Surrogate-model predictions for possibly hypothetical materials (not calculations)

Calculations on trigonal Au2MoFe8Pd (No. 156) with ML-r2SCAN yield a ħω_p of 3.75 eV. Calculations on Ti2MnRu5Pd2 (P4/mbm) with ML-r2SCAN yield a ħω_p of 3.24 eV.